| Crystal | Theory | Interfacial energy [J m⁻²] |
|---|---|---|
| TaPd₃/Si(110), with segregated Se | ML-r²SCAN | 0.16 |
| CaAu₅/Ge(111) | ML-r²SCAN | 0.14 |
| ScIr₂/BeTe(110) | ML-r²SCAN | 0.35 |
| PdSb/ZnTe(110) | ML-r²SCAN | 0.74 |
| HfGa₃/ZnO(0001) | ML-r²SCAN | -2.27 |
| Nb2Se3 on O-terminated diamond(110) | ML-r²SCAN | -0.85 |
| Os/CdSe(101̄0) | ML-r²SCAN | 2.06 |
| PdGa/Ge(110) | ML-r²SCAN | 0.84 |
| ScIn3 on c-BN(001) | ML-r²SCAN | 3.24 |
| Lu5Si3 on O-terminated diamond(001) | ML-r²SCAN | -5.34 |
| YIr2 on InAlP2(001) | ML-r²SCAN | 0.12 |
| VSn2 on GaSb(110) | ML-r²SCAN | 0.76 |
| CoSi/AlGaN₂(101̄0) | ML-r²SCAN | 2.24 |
| NiBi₂/AlGaSb₂(110) | ML-r²SCAN | 0.45 |
| NbH2 on ZnTe(001) | ML-r²SCAN | 1.04 |
| V₂H/3C-SiC(001) | ML-r²SCAN | 1.46 |
| Pt₃Ga/AlGaSb₂(001) | ML-r²SCAN | -0.43 |
| PdGe/AlN(0001̄) | ML-r²SCAN | 2.03 |
| Mo₂C/CdZnTe₂(001) | ML-r²SCAN | 1.69 |
| ScNiSi on AlP(110) | ML-r²SCAN | 0.59 |
| HfRh₃/CdTe(001) | ML-r²SCAN | 0.71 |
| Be₅Au/Ge(001) | ML-r²SCAN | 1.02 |
| HfIr₃/InP(110) | ML-r²SCAN | 0.57 |
| ScRe₂/diamond(001) | ML-r²SCAN | 3.61 |